Surrogate-model predictions

ML-HSE06 gives the B$_\text{Hf}$–N$_\text{i}$ complex in baddeleyite-type hafnium(IV) oxide (remark: shallow levels aren't counted) a (0/2-) CTL above the VBM of 3.07 eV.